# Estimates from a network trained on simulations for possibly hypothetical materials (not calculations)

Task: estimate the ML-hybrid DFT (HSE06) result for CaCo4NiS3O3 (010) in Immm (from the bulk band edges).
Answer: IP 5.71 eV